GdVO4 (gadolinium orthovanadate) in C2/c, neutral vacant gadolinium site (Va_Gd), Gd-rich
functional: ML-DFT (r2SCAN)
formation energy: 15.07 eV

TiNiPdCu in I-4m2, neutral vacant titanium site (VTi), Ti-rich
functional: ML-DFT (r2SCAN)
formation energy: 3.02 eV

GdCr16O44 in R-3, neutral vacant oxygen site (VO), O-rich
functional: ML-DFT (r2SCAN)
formation energy: 2.04 eV

Li3Si4 in Pnma, neutral vacant silicon site (VSi), Si-rich
functional: ML-DFT (r2SCAN)
formation energy: 0.84 eV